{"compound": "amorphous La–Si–Al–O–N (15.9 at.% La, 14.7 at.% Si, 8.1 at.% Al, 52.7 at.% O and 8.6 at.% N)", "method": "an ML model of a learned potential", "density [g/cc]": 4.44}
{"compound": "amorphous Mg–La–Te–O (20.2 at.% Mg, 12.2 at.% La, 9.7 at.% Te and 57.9 at.% O)", "method": "an ML model of a learned potential", "density [g/cc]": 4.78}